Machine-learning estimates for materials that may not exist

Within ML-r²SCAN, NiRhGa2 in P4/mmm is found to have a −ε′/ε″ (633 nm) of 0.10.

Within ML-r²SCAN, LaCa2TaCo in P4/mmm is found to have a −ε′/ε″ (633 nm) of 0.17.

tetragonal Zr4Mg in I4/m, tetragonal was studied in ML-r²SCAN, where its −ε′/ε″ (633 nm) equals 0.26.

Within ML-r²SCAN, LaMgPt2 in P4/mmm is found to have a −ε′/ε″ (633 nm) of 0.22.

orthorhombic Pd2FGe in Fmmm, orthorhombic was studied in ML-r²SCAN, where its −ε′/ε″ (633 nm) equals 0.05.

Within ML-r²SCAN, tetragonal Ga6RhY in P4/mmm, tetragonal is found to have a −ε′/ε″ (633 nm) of 0.09.

Within ML-r²SCAN, Ca2YSn4 in I4/mmm is found to have a −ε′/ε″ (633 nm) of 0.29.

orthorhombic GaRh5La6 in Immm, orthorhombic was studied in ML-r²SCAN, where its −ε′/ε″ (633 nm) equals 0.04.

cubic BiAgNiMg in F-43m, cubic was studied in ML-r²SCAN, where its −ε′/ε″ (633 nm) equals 0.03.

Pt9AuIn2 in P4/mmm was studied in ML-r²SCAN, where its −ε′/ε″ (633 nm) equals 0.37.

Within ML-r²SCAN, orthorhombic RhRuPdCr in Pmmm, orthorhombic is found to have a −ε′/ε″ (633 nm) of 0.41.

orthorhombic Ga9Rh2Ba3 in Immm, orthorhombic was studied in ML-r²SCAN, where its −ε′/ε″ (633 nm) equals 0.10.

tetragonal In2ZrY in P4/mmm, tetragonal was studied in ML-r²SCAN, where its −ε′/ε″ (633 nm) equals 0.00.

Within ML-r²SCAN, hexagonal pentatitanium trisilicide is found to have a −ε′/ε″ (633 nm) of 0.05.

monoclinic Co2Ga4Zn11Hf2 in C2/m, monoclinic was studied in ML-r²SCAN, where its −ε′/ε″ (633 nm) equals 0.01.

rhombohedral Al7Ag2La2Y in R-3m, rhombohedral was studied in ML-r²SCAN, where its −ε′/ε″ (633 nm) equals 0.08.

Within ML-r²SCAN, ScZrPd2 in Cmcm is found to have a −ε′/ε″ (633 nm) of 0.38.

Within ML-r²SCAN, rhombohedral Ni2PdY in R-3m, rhombohedral is found to have a −ε′/ε″ (633 nm) of 0.29.

Within ML-r²SCAN, monoclinic Pd2Mn3Ge4 in Pm, monoclinic is found to have a −ε′/ε″ (633 nm) of 0.09.

Ca5Ba in P4/mmm was studied in ML-r²SCAN, where its −ε′/ε″ (633 nm) equals 1.84.

Mg4CoBa2 in R-3m was studied in ML-r²SCAN, where its −ε′/ε″ (633 nm) equals 0.27.

Within ML-r²SCAN, tetragonal CuRh2Hf3 in P4/mmm, tetragonal is found to have a −ε′/ε″ (633 nm) of 0.57.

triclinic Bi3Sb2Te4Se6 in P-1, triclinic was studied in ML-r2SCAN+rVV10, where its −ε′/ε″ (633 nm) equals 0.02.

Mg12Co5Ni5Pd2 in Pnc2 was studied in ML-r²SCAN, where its −ε′/ε″ (633 nm) equals 0.47.